## a-Si0.7Ta0.3O2.15–4H-SiC interface
ML-r²SCAN with hybrid band edges results
remark: a learned potential made the glass; this method failed a lab check
conduction band offset Ec(Si0.7Ta0.3O2.15) − Ec(4H-SiC): 1.53 eV

## MgPd/CdSe(10-10) metal-semiconductor junction
ML-r²SCAN with HSE06 band edges results
remark: this method failed a lab check
n-SBH: -0.18 eV

## Mo3Si/a-ZrO2
ML-r2SCAN meta-GGA results
remark: a learned potential made the glass
rigid work of separation: 2.32 J m⁻²

## hexagonal Mo3O6(V2O7) in P-62m
ML-PBEsol, from the Fermi surface results
directionally averaged Drude plasma energy: 2.09 eV

## crystalline RhMoN2/a-Al2O3, with 7 interfacial O atoms per nm²
ML-r2SCAN meta-GGA results
remark: a learned potential made the glass
rigid work of separation: 2.51 J m⁻²

## amorphous Al0.58Si0.42OxNy (N/(N+O) = 0.37)
ML-r²SCAN+rVV10 results
remark: a learned potential made the glass
material density: 2.97 g cm⁻³

## PdTe2/single-layer PbI2 contact
ML-r²SCAN+rVV10 with HSE06 band edges results
remark: this method failed a lab check
n-SBH: 0.51 eV

## amorphous Ge12Si15Te73
an ML model of a learned potential results
mass density ρm: 4.87 g cm⁻³

## CaCrP4O12 in C2/c, at 300 K
ML-r²SCAN+U results
lattice thermal conductivity κl in the absence of isotopic disorder: 1.23 W/m-K

## InBi/GaP(100) metal-semiconductor junction
ML-r²SCAN with HSE06 band edges results
remark: this method failed a lab check
n-SBH: 1.42 eV

## crystalline Y3Nb/a-HfSiO4, with 2 interfacial O atoms per nm²
ML-r2SCAN meta-GGA results
remark: a learned potential made the glass
rigid work of separation: 3.28 J m⁻²

## rhombohedral ScZrCoNiAs2 in R3m
ML-r2SCAN meta-GGA results
compression modulus: 145 GPa

## orthorhombic Fr2SiP2 in Ibam
ML-r²SCAN+rVV10 results
compression modulus: 22.5 GPa

## rhombohedral CuAlO2(01-12)/orthorhombic BaSiN2(010)
ML-r²SCAN+rVV10 with HSE06 band edges results
valence band offset Ev(CuAlO2) − Ev(BaSiN2): -2.43 eV

## orthorhombic YPdPt intermetallic in Cmcm, (010) surface
ML-r2SCAN meta-GGA results
work function: 4.12 eV

## LiTlMgO3 in C2221
ML-r2SCAN meta-GGA results
electronic dielectric permittivity εel (r2SCAN meta-GGA): 4.43

## I4/m Ba2CaWO6(001) on P-4m2 AlInP2(001) [zincblende (100)]
ML-r²SCAN+rVV10 with HSE06 band edges results
valence band offset Ev(Ba2CaWO6) − Ev(AlInP2): -2.24 eV

## cubic CsBr(110)/cubic AlP(110)
ML-r²SCAN+rVV10 with HSE06 band edges results
valence band offset Ev(CsBr) − Ev(AlP): -1.70 eV

## Hf-terminated SrHfO3(010)–Pd(111) interface
ML-r²SCAN+rVV10 with HSE06 band edges results
n-SBH: 3.21 eV

## Ta-terminated tungsten carbide-type TaN(0001)–Mg(0001) interface
ML-r²SCAN+rVV10 results
remark: this method failed a lab check
work of separation W_sep: 3.06 J m⁻²

## monoclinic Y2Si2O7 in P21/c, molybdenum atom occupying an yttrium lattice site
ML-DD-RSH-CAM results
remark: further charges may be stable
(+1/0) defect level above the top of the valence band: 4.31 eV

## Ni3Hf/a-Al2O3
ML-r2SCAN meta-GGA results
remark: a learned potential made the glass
rigid work of separation: 2.12 J m⁻²

## amorphous Sn46Sb40In14 oxide
ML-r2SCAN meta-GGA results
remark: a learned potential made the glass
static k value: 14.7

## tetragonal NiBeZn intermetallic in I4mm, (116) surface
an ML model of the study of adsorption in HSE06 (starting from r²SCAN's structures) results
HSE06 adsorption energy of H: -0.59 eV